Machine-learning estimates, not calculations

- orthorhombic Bi2Al4O9(001)/orthorhombic CaTiO3(100) interface: surrogate r2SCAN+rVV10 work of separation W_sep 0.4 J/m2
- monoclinic CuAl(11-2)/tetragonal Hf2Si(101) interface: surrogate r2SCAN+rVV10 work of separation W_sep 3.4 J/m2
- CoAl(110)/HfN(001) interface: surrogate r2SCAN+rVV10 (remark: this method has passed no lab check, and failed one on pairs that react) work of separation W_sep 3.1 J/m2
- hexagonal BaAg5(0001)/cubic Nb3Pt(110) interface: surrogate r2SCAN+rVV10 work of separation W_sep 2.7 J/m2
- cubic DyH2(110)/hexagonal Nb3Te4(10-10) interface: surrogate r2SCAN+rVV10 work of separation W_sep 1.5 J/m2
- tetragonal NbRu(111)/hexagonal Nd(0001) interface: surrogate r2SCAN+rVV10 work of separation W_sep 3.6 J/m2
- cubic LaRh2(111)/cubic Al(111) interface: surrogate r2SCAN+rVV10 work of separation W_sep 3.7 J/m2
- R3m InSe(0001) on F-43m BeTe(110): surrogate r2SCAN+rVV10 work of separation W_sep 0.2 J/m2
- Pm-3m CoGa(110) on P4132 Nb3Al2C(110): surrogate r2SCAN+rVV10 work of separation W_sep 3.4 J/m2
- cubic Cs(110)/trigonal Ta2N(0001) interface: surrogate r2SCAN+rVV10 work of separation W_sep 1.3 J/m2
- tetragonal CaGeN2(101)/trigonal MgO2H2(0001) interface: surrogate r2SCAN+rVV10 work of separation W_sep 1.3 J/m2
- tetragonal RuO2(110)/tetragonal CuGaSe2(101) interface: surrogate r2SCAN+rVV10 (remark: this method failed a lab check: work of separation) work of separation W_sep 1.2 J/m2
- cubic BP(111)A/cubic C(111) interface: surrogate r2SCAN+rVV10 work of separation W_sep 5.2 J/m2
- rhombohedral SrSn2As2(0001)/hexagonal SrAgP(10-12) interface: surrogate r2SCAN+rVV10 (remark: this method failed a lab check: work of separation) work of separation W_sep 0.7 J/m2
- cubic YPt2(110)/cubic Gd2O3(110) interface: surrogate r2SCAN+rVV10 (remark: this method failed a lab check: work of separation) work of separation W_sep 1.7 J/m2
- orthorhombic LaScO3(001)/tetragonal CuAlS2(101) interface: surrogate r2SCAN+rVV10 work of separation W_sep 1.8 J/m2